Estimates for ideal, clean interfaces

Q: What does ML-predicted r²SCAN+rVV10 give for Fm-3m K2PtCl6(111) on Fm-3m Rb2PtCl6(111)?
A: The separation work is 0.34 J/m2.

Q: What does ML-predicted r²SCAN+rVV10 give for Pm-3m ScPt3(111) on P63mc AlN(11-20) (remark: this method failed a lab check: work of separation)?
A: The separation work is 2.45 J/m2.

Task: estimate the ML-predicted r²SCAN+rVV10 result for rhombohedral Sb (0001) on a trigonal HfS2 (0001) substrate (remark: this method failed a lab check: work of separation).
Answer: separation work 0.3 J/m2

Task: estimate the ML-predicted r²SCAN+rVV10 result for bcc Mo (100) on a cubic Rb2Se (110) substrate (remark: this method failed a lab check: work of separation).
Answer: separation work 1.03 J/m2

Task: estimate the ML-predicted r²SCAN+rVV10 result for CsCl-type ThTe (110) on an orthorhombic Bi2TeO6 (010) substrate (remark: this method failed a lab check: work of separation).
Answer: separation work 4.58 J/m2

Task: estimate the ML-predicted r²SCAN+rVV10 result for δ-Ni2Si (001) on an orthorhombic Ag3Sn (100) substrate.
Answer: separation work 2.34 J/m2

Task: estimate the ML-predicted r²SCAN+rVV10 result for cubic TiN (100) on an orthorhombic Nb3B4 (001) substrate.
Answer: separation work 2.45 J/m2

Task: estimate the ML-predicted r²SCAN+rVV10 result for hexagonal Nb3Se4 (11-20) on a hexagonal Al5C3N (0001) substrate (remark: this method failed a lab check: work of separation).
Answer: separation work 0.44 J/m2

Q: What does ML-predicted r²SCAN+rVV10 give for Pna21 MgSiN2(010) on R-3c CaCO3(10-14)?
A: The separation work is 1.08 J/m2.

Task: estimate the ML-predicted r²SCAN+rVV10 result for Fm-3m KH(100) on F-43m InP(100).
Answer: separation work 0.98 J/m2

Q: What does ML-predicted r²SCAN+rVV10 give for Fm-3m AcH2(111) on P63/mmc V2GaC(0001)?
A: The separation work is 2.28 J/m2.

Task: estimate the ML-predicted r²SCAN+rVV10 result for Pt(001) on MgWO4(−111) (wolframite structure) (remark: this method failed a lab check: a work of adhesion's change between two substrates).
Answer: ideal work of separation (W_sep) 0.92 J/m2